# ML estimates (not calculations)

Calculations on a (001) slab of Pt13Zn3 intermetallic (space group #38) with ML-DFT (r2SCAN) yield a surface energy γ of 1.7 J m⁻². Calculations on Fe-doped Au at 650 K with ML-DFT (r2SCAN) yield a GB segregation free energy of -0.1 eV. With ML-DFT (r2SCAN), we obtain for nickel silver antimonide (Ni6AgSb) (space group #187) a bulk elastic modulus of 179 GPa. Calculations on amorphous Si55Al45 oxynitride with 59% N with ML-r²SCAN+rVV10 (remark: a learned potential made the glass) yield a Young's modulus of 195 GPa. Calculations on barium strontium magnesium oxide (Ba7Sr3Mg3O15) (space group #186) with ML-DFT (r2SCAN) yield an ε∞ (r2SCAN) of 3.7. With ML-r²SCAN+rVV10, we obtain for the single-layer Bi2Se3/Ta2Se interface an unrelaxed separation energy per unit area of 0.3 J m⁻². With ML-DFT (r2SCAN), we obtain for potassium silver bromide (K3Ag2Br6) (space group #139) an elastic shear modulus of 9 GPa. With ML-r²SCAN+rVV10, we obtain for SrLa2Sb2 (space group P4/mbm) a plasma energy ħω_p of 1.3 eV.